Neural-network predictions for known or invented materials (not first-principles results).

We ran ML-r²SCAN+rVV10 with HSE06 band edges on LaAlO3(10−14) with a K(110) overlayer and found that its n-type barrier height is 0.5 eV. We ran ML-r²SCAN+rVV10 with HSE06 band edges on Hf(0001) on KTaO3(110) (cubic perovskite structure) and found that its n-type barrier height is -0.4 eV. We ran ML-r²SCAN+rVV10 with HSE06 band edges on Zn(0001) on Pb-ended PbTiO3(100) (tetragonal perovskite structure) and found that its n-type barrier height is 1.3 eV. When Sr-terminated SrSnO3(010) with an Al(111) overlayer is calculated with ML-r²SCAN+rVV10 with HSE06 band edges, the n-type barrier height is -0.2 eV. We ran ML-r²SCAN+rVV10 with HSE06 band edges on K-terminated KMgF3(001) with an Al(001) overlayer and found that its n-type barrier height is 4.4 eV. We ran ML-r²SCAN+rVV10 with HSE06 band edges on CuPd(110) on CaCO3(10−14) (calcite structure) and found that its n-type barrier height is 4.0 eV. We ran ML-r²SCAN+rVV10 with HSE06 band edges on MoO3(100) with a Cu3Au(111) overlayer and found that its n-type barrier height is 0.4 eV. We ran ML-r²SCAN+rVV10 with HSE06 band edges on Sb(0001) on HfSiO4(100) (zircon structure) and found that its n-type barrier height is 2.7 eV. When Rh(001) on Ta2O5(100) (B-type pentoxide structure) is calculated with ML-r²SCAN+rVV10 with HSE06 band edges, the n-type barrier height is 1.4 eV. We ran ML-r²SCAN+rVV10 with HSE06 band edges on Au(001) on Mg-ended KMgF3(001) (cubic perovskite structure) and found that its n-type barrier height is 5.3 eV. When α-silicon nitride-structured Si3N4(10−10) with a Fe(110) overlayer is calculated with ML-r²SCAN+rVV10 with HSE06 band edges, the n-type barrier height is 3.7 eV. We ran ML-r²SCAN+rVV10 with HSE06 band edges on LiNbO3(11−20) with a Zr(0001) overlayer and found that its n-type barrier height is 0.7 eV.